Machine-learning estimates:

amorphous Ta0.9Sr0.1O1.71N0.43/indium arsenide interface by ML-r²SCAN with hybrid band edges (remark: a learned potential made the glass; this method failed a lab check) => electron tunneling barrier 2.31 eV
amorphous indium disilicate/gallium nitride interface by ML-r²SCAN with hybrid band edges (remark: a learned potential made the glass; this method failed a lab check) => electron tunneling barrier 0.28 eV